These calculated values have been blurred a little, so none is exact

Q: What does approximate HSE06 give for Y_Al–Li_Al in aluminum nitride (remark: the host may rearrange around Li_Al–Y_Al(+2); the host may rearrange around Li_Al–Y_Al(+1))?
A: The (+2/+1) CTL above the VBM is 0 eV.

Q: What does approximate HSE06 give for Feᵢ–B_Si in silicon?
A: The (+1/0) CTL above the VBM is -0.13 eV.